# ML estimates for possibly hypothetical materials

Formula & Symmetry & System & Method & Result \\
\hline
Ti2Si5BiAsO17 & C2/m, No. 12 & - & ML-hybrid DFT (HSE06) & electronic permittivity 3.49 \\
scandium & P6_3/mmc, No. 194 & dilute Cr dopant & ML-DFT (r2SCAN) & heat of solution from its element 0.66 eV \\